# Properties predicted by machine learning for real and hypothetical materials

formula & method & result \\
\hline
ZnTe$_{0.375}$Se$_{0.625}$/Al$_{0.9375}$Ga$_{0.0625}$As$_{0.25}$Sb$_{0.75}$ heterojunction grown on In$_{0.75}$Al$_{0.25}$As(001) & ML-HSE06 with spin–orbit coupling & estimated E$_g$(Al$_{0.9375}$Ga$_{0.0625}$As$_{0.25}$Sb$_{0.75}$) 1.42 eV \\
GaP$_{0.375}$As$_{0.625}$/GaP heterojunction grown on Si(001) & ML-HSE06 with spin–orbit coupling & estimated E$_g$(GaP) 2.00 eV \\
Ge/ZnS on GaAs(110) & ML-HSE06 with spin–orbit coupling & estimated E$_g$(ZnS) 2.57 eV \\
ZnSe/In$_{0.3125}$Ga$_{0.6875}$As$_{0.3125}$P$_{0.6875}$ heterojunction grown on Si$_{0.25}$Ge$_{0.75}$(001) & ML-HSE06 with spin–orbit coupling & estimated E$_g$(In$_{0.3125}$Ga$_{0.6875}$As$_{0.3125}$P$_{0.6875}$) 1.66 eV \\
InAs/AlP heterojunction grown on AlAs(001) & ML-HSE06 with spin–orbit coupling & estimated E$_g$(AlP) 1.88 eV \\
In$_{0.75}$Al$_{0.25}$As$_{0.625}$P$_{0.375}$/GaP$_{0.125}$As$_{0.875}$ heterojunction grown on InP(001) & ML-HSE06 with spin–orbit coupling & estimated E$_g$(GaAs$_{0.875}$P$_{0.125}$) 0.69 eV \\
Al$_{0.5}$In$_{0.5}$P/ZnS$_{0.3125}$Se$_{0.5}$Te$_{0.1875}$ heterojunction grown on Si$_{0.5}$Ge$_{0.5}$(110) & ML-HSE06 with spin–orbit coupling & estimated E$_g$(ZnS$_{0.3125}$Se$_{0.5}$Te$_{0.1875}$) 2.09 eV \\
Hg$_{0.125}$Zn$_{0.75}$Mg$_{0.125}$S/In$_{0.3125}$Al$_{0.25}$Ga$_{0.4375}$As$_{0.3125}$Sb$_{0.6875}$ heterojunction grown on InAs(001) & ML-HSE06 with spin–orbit coupling & estimated E$_g$(In$_{0.3125}$Al$_{0.25}$Ga$_{0.4375}$As$_{0.3125}$Sb$_{0.6875}$) 0.69 eV \\